Surrogate-model predictions

ML-r²SCAN+rVV10 run on P63/mmc Tm(10-10) on P63/mmc Ti2GaN(0001) finished: work of separation = 3.22 J/m²